Table 1. Selected properties of NbF4. ML-estimated heat of formation: -3.01 eV/atom
Table 1. Selected properties of TlNO4. ML-estimated heat of formation: -0.56 eV/atom
Table 1. Selected properties of GaS2. ML-estimated heat of formation: -0.78 eV/atom
Table 1. Selected properties of Ag8SnTe6. ML-estimated heat of formation: -0.07 eV/atom
Table 1. Selected properties of Al2V. ML-estimated heat of formation: -0.20 eV/atom
Table 1. Selected properties of Cu4O7. ML-estimated heat of formation: -0.47 eV/atom
Table 1. Selected properties of As4Cl2O5. ML-estimated heat of formation: -1.22 eV/atom
Table 1. Selected properties of KH3S2. ML-estimated heat of formation: -0.58 eV/atom